Estimates from a network trained on simulations (not first-principles results).

ML-r2SCAN+rVV10 predicts that melt-quenched amorphous Si0.37In0.37Sn0.26O1.815 (remark: a learned potential made the glass) has a ΔE_f of -2.20 eV per atom.